Predictions of a model fitted to DFT for real and hypothetical materials (not simulated directly)

ML-r2SCAN run on Au2NiGaIn3Sc6 (P2_1) finished: Re εr at 633 nm wavelength = 0.7
ML-r2SCAN run on Sb2Pd7AlP3 (I-4m2) finished: Re εr at 633 nm wavelength = -7.8
ML-r2SCAN run on Sr2CaIn3Ir2Rh4 (I4/mmm) finished: Re εr at 633 nm wavelength = -4.5
ML-r2SCAN run on Ni17Ag6S20 (C2/c) finished: Re εr at 633 nm wavelength = -0.9